Estimated by a model fitted to DFT

| compound | functional | remark | separation work [J/m^2] |
|---|---|---|---|
| fcc Pt(111)/hexagonal K<sub>3</sub>Bi(0001) interface | surrogate r2SCAN+rVV10 | this method failed a lab check: work of separation | 1.5 |